Estimates, from a fitted model

For each compound: ML-estimated volume per atom [Å³]; ML-estimated highest phonon frequency [cm⁻¹]; ML-estimated formation enthalpy [eV/at.]
Ti3Al4Br12: 28.9 470 -1.32
Cu$_{0.44}$Ag$_{0.56}$InTe$_2$: 31.3 180 -0.31
LiBH$_9$O$_2$N: 8.05 3200 -0.73
NbSnAs: 19.18 270 -0.45
Sc$_2$Co$_{0.9}$Rh$_{0.1}$: 19.06 260 -0.33
AgEu$_3$N$_4$H$_6$Cl: 13.69 2000 -0.87
AlAuDy: 20.4 280 -0.82
monoclinic LiSbO$_2$N$_2$Cl$_2$F$_6$ (P2/c): 16.35 1400 -1.36
YbCP: 16.90 1100 -0.70
hexagonal V$_2$Si$_{0.91}$N$_{0.6}$C$_{0.4}$ (P6$_3$/mmc): 11.10 700 -0.76
Cs3Fe2As3O12: 17.33 930 -1.78
Cd$_7$SiB$_3$ClO$_{13}$: 12.50 1300 -1.98
RbAuHC$_2$F$_3$: 16.24 2300 -1.19
PClO2F8: 14.18 1400 -1.75
Na$_5$AgC$_2$O$_4$: 14.91 1500 -1.28
K3NaV4H2O13: 14.59 1600 -2.21
LiFeAlO3: 9.48 720 -2.52
SbBrO: 22.5 550 -1.13
MnH4C6O6: 11.04 3200 -0.80
CsNa$_2$K$_4$B$_7$O$_{14}$: 13.50 1500 -2.54
SmOs$_2$Si$_{1.6}$Al$_{0.4}$: 16.85 460 -0.67
K2HTe2NO7: 15.19 1700 -1.21
CrH$_4$Cl$_2$O$_4$: 13.32 3000 -1.07
CuF3OCl: 14.45 890 -1.03
monoclinic Gd$_3$Si$_2$Se$_8$Br (C2/c): 25.2 450 -1.44
Zn$_3$Ge$_7$: 20.4 260 0.02
HoPt$_2$Si$_3$: 16.57 420 -0.93
K3TbF6: 18.72 460 -3.56
S$_{0.3}$Ta$_{0.7}$Ir$_3$: 14.63 250 -0.53
RbZnCO$_3$F: 13.95 1500 -2.07
H$_8$Pt$_4$NIO$_2$F$_2$: 12.33 2600 -0.67
NaCa$_3$NbO$_6$: 13.16 750 -3.07